Surrogate-model predictions

Compound & Case & Method & Remark & Result \\
\hline
monoclinic hafnium dioxide & Co_{i}-N_{i} complex & ML-HSE06 hybrid DFT & shallow levels aren't counted & charge-state transition level (4-/3-) referenced to the VBM 5.58 eV \\
theta-aluminium oxide & Mg_{Al}-Ti_{Al} complex & ML-predicted HSE06 hybrid DFT & shallow levels aren't counted & charge-state transition level (-/0) referenced to the VBM 4.24 eV \\